Estimates, from a fitted model

In addition, the ML-estimated melting point of Ca₂FeCuGe₂ is 1272 kelvins.
By comparison, the ML-estimated maximum zone-centre phonon frequency of Gd₂MnZnO₆ is 625 cm⁻¹.
For RbCdC₀.₇₅Pb₀.₂₅O₃F, the room-temperature ML-estimated band gap E_g is 4.90 eV.
ruthenium carbide (space group Fm3̄m, cubic) has an ML-estimated bulk modulus of 330 GPa at room temperature.